Predictions of a model fitted to DFT for known or invented materials

| Compound | Symmetry | Theory | Formation energy [eV atom⁻¹] |
|---|---|---|---|
| Sr2OsO4 | P21, No. 4 | ML-DFT (r2SCAN) | -2.29 |
| LaSc2MgPt2 | R-3m, No. 166 | ML-DFT (r2SCAN) | -0.94 |